1. BCuO$_3$ (P2$_1$/c): ML-r2SCAN estimated band gap 0.50 eV
2. CuInMgPt (F$\bar{4}$3m): ML-r2SCAN bulk modulus 123 GPa
3. Y$_{0.9}$Nd$_{0.1}$O$_{1.5}$ gate dielectric on GaN: ML-r2SCAN with hybrid band edges, after melting in r2SCAN (remark: this method failed a lab check; 4f levels left out) electron barrier 1.35 eV
4. tetragonal TmOI (001) grown on orthorhombic Sr$_2$Si (100): ML-r2SCAN+rVV10 (remark: this method failed a lab check) work of separation 0.28 J/m²
5. Ir$_4$Ni$_5$Si$_4$ (310) surface (I4/m): ML-r2SCAN work function 5.00 eV
6. GaRu$_8$Sb$_7$Te$_8$ (P2$_1$/c): ML-r2SCAN+rVV10, quasi-harmonic to first order mean linear thermal expansion at 300 K by r2SCAN 7.6 10⁻⁶/K
7. hexagonal Hf (10$\bar{1}$1) on top of cubic BaSe (100): ML-r2SCAN+rVV10 with HSE06 band edges (remark: this method failed a lab check) electron barrier 0.10 eV
8. trigonal Tm$_2$O$_2$S (0001)/cubic C (111) heterointerface: ML-r2SCAN+rVV10 with HSE06 band edges (remark: 4f levels left out) valence offset (film less substrate) -0.83 eV
9. cubic NiAl (110) grown on Mn5Si3-type Y$_5$Si$_3$ (0001): ML-r2SCAN+rVV10 (remark: this method failed a lab check) work of separation 2.40 J/m²
10. HfLu$_{12}$Pd$_2$Pt$_3$ (P$\bar{3}$m1): ML-PBEsol shear modulus 29.3 GPa
11. ErRuO3 (#62), absolute temperature 300 K: ML-r2SCAN+U isotopically pure lattice thermal conductivity 5.4 W/(m K)
12. calcium nitride fluoride (R$\bar{3}$m): ML-r2SCAN+rVV10 shear modulus 50 GPa